Pm-3m LaB6(111) on Fm-3m LiF(100)
functional: ML-r2SCAN+rVV10 with HSE06 band edges
remark: this method failed a lab check
ΦBn: 5.3 eV

Sr6Y2Ga4O15 [C2], La on Sr's site, in the growth that favours it most
functional: ML-r2SCAN with HSE06 band edges
remark: further charges may be stable
midgap formation energy: -0.8 eV